Ba4ZrSn2O10 (No. 64), zirconium-on-barium antisite defect (Zr_Ba) by ML-r²SCAN with HSE06 band edges (remark: further charges may be stable) -> trap level E_t − E_v (+/0) 3.87 eV
perovskite LaRhO3, fluorine at the oxygen position (F_O) by ML-r²SCAN with HSE06 band edges (remark: further charges may be stable) -> trap level E_t − E_v (+/0) 1.59 eV
RbLaCr2O8 (No. 12), zirconium at the lanthanum position (Zr_La) by ML-r²SCAN with HSE06 band edges (remark: further charges may be stable) -> trap level E_t − E_v (+/0) 2.95 eV
fischesserite Ag3AuSe2, lanthanum at the silver position (La_Ag) by ML-HSE06 (remark: further charges may be stable) -> trap level E_t − E_v (+/0) 0.87 eV
Bi2Te2Se (R-3m), F on Se's site by ML-HSE06 (remark: further charges may be stable) -> trap level E_t − E_v (+/0) 0.71 eV
Ba2MgC6O6N6 (No. 148), manganese at the magnesium position (Mn_Mg) by ML-HSE06 (remark: further charges may be stable) -> trap level E_t − E_v (+/0) 1.39 eV
GeSe2 (No. 122), antimony at the germanium position (Sb_Ge) by ML-r²SCAN+rVV10 with HSE06 band edges (remark: further charges may be stable) -> trap level E_t − E_v (+/0) 1.07 eV
AgMgVO4 (Pnma), N on O's site by ML-DD-RSH-CAM (remark: further charges may be stable) -> trap level E_t − E_v (+/0) 1.23 eV
SrO (Fm-3m), V on Sr's site by ML-HSE06 (remark: further charges may be stable) -> trap level E_t − E_v (+/0) 3.37 eV
Cu2Al2Te3Se (No. 5), chromium at the copper position (Cr_Cu) by ML-DD-RSH-CAM (remark: further charges may be stable) -> trap level E_t − E_v (+/0) 0.89 eV
Ca2Sn2As3P (No. 1), phosphorus vacancy defect (Vac_P) by ML-DD-RSH-CAM (remark: further charges may be stable) -> trap level E_t − E_v (+/0) 0.64 eV
Ag3AsS4 (No. 31), nitrogen at the sulfur position (N_S) by ML-HSE06 (remark: further charges may be stable) -> trap level E_t − E_v (+/0) 0.14 eV
Fe2Si5C6 (No. 186), carbon vacancy defect (Vac_C) by ML-r²SCAN (remark: further charges may be stable) -> trap level E_t − E_v (+/0) 0.81 eV
PdH2S4O14 (No. 14), fluorine at the oxygen position (F_O) by ML-r²SCAN+rVV10 with HSE06 band edges (remark: further charges may be stable) -> trap level E_t − E_v (+/0) 1.72 eV
AlN (No. 186), silicon at the aluminum position (Si_Al) by ML-r²SCAN with HSE06 band edges (remark: further charges may be stable) -> trap level E_t − E_v (+/0) 5.37 eV
Ga2S3 (R3m), Er on Ga's site by ML-HSE06 (remark: further charges may be stable; 4f levels left out) -> trap level E_t − E_v (+/0) 0.26 eV
In3AsP2 (No. 9), oxygen at the phosphorus position (O_P) by ML-HSE06 (remark: further charges may be stable) -> trap level E_t − E_v (+/0) 1.02 eV
zircon-type YVO4, molybdenum at the vanadium position (Mo_V) by ML-r²SCAN with HSE06 band edges (remark: further charges may be stable) -> trap level E_t − E_v (+/0) 3.74 eV
Ba2TmNbO6 (Fm-3m), W on Nb's site by ML-HSE06 (remark: further charges may be stable; 4f levels left out) -> trap level E_t − E_v (+/0) 3.67 eV
WSe2 (No. 194), nitrogen at the tungsten position (N_W) by ML-r²SCAN+rVV10 with HSE06 band edges (remark: further charges may be stable) -> trap level E_t − E_v (+/0) 0.22 eV
Hg2BeTe3 (No. 36), iodine at the tellurium position (I_Te) by ML-HSE06 (remark: further charges may be stable) -> trap level E_t − E_v (+/0) 1.18 eV
Ra2MgC6S6N6 (R-3), Mg on Ra's site by ML-r²SCAN with HSE06 band edges (remark: further charges may be stable) -> trap level E_t − E_v (+/0) 0.67 eV
MgB4ON4 (No. 199), nitrogen self-interstitial (N_i) by ML-r²SCAN with HSE06 band edges (remark: further charges may be stable) -> trap level E_t − E_v (+/0) 1.39 eV
Pb2ZrTiO6 (No. 99), interstitial hydrogen (H_i) by ML-r²SCAN with HSE06 band edges (remark: further charges may be stable) -> trap level E_t − E_v (+/0) 2.92 eV
Cs4VS5 (No. 12), chlorine at the sulfur position (Cl_S) by ML-r²SCAN with HSE06 band edges (remark: further charges may be stable) -> trap level E_t − E_v (+/0) 0.95 eV
Sr2P2S6 (No. 14), oxygen at the sulfur position (O_S) by ML-HSE06 (remark: further charges may be stable) -> trap level E_t − E_v (+/0) 0.25 eV
Ba2AuGaO5 (No. 74), gallium vacancy defect (Vac_Ga) by ML-r²SCAN with HSE06 band edges (remark: further charges may be stable) -> trap level E_t − E_v (+/0) 0.57 eV
BeSiAs2 (No. 122), silicon vacancy defect (Vac_Si) by ML-HSE06 (remark: further charges may be stable) -> trap level E_t − E_v (+/0) 0.44 eV
NaCd4P3 (No. 166), phosphorus self-interstitial (P_i) by ML-r²SCAN with HSE06 band edges (remark: further charges may be stable) -> trap level E_t − E_v (+/0) 0.58 eV
Ag3NSeO3 (No. 161), nickel at the silver position (Ni_Ag) by ML-HSE06 (remark: further charges may be stable) -> trap level E_t − E_v (+/0) 1.44 eV
Ca3TeO6 (P21/c), Li on Ca's site by ML-HSE06 (remark: further charges may be stable) -> trap level E_t − E_v (+/0) 0.52 eV
ScAs3C3 (No. 194), arsenic-on-carbon antisite defect (As_C) by ML-DD-RSH-CAM (remark: further charges may be stable) -> trap level E_t − E_v (+/0) 0.91 eV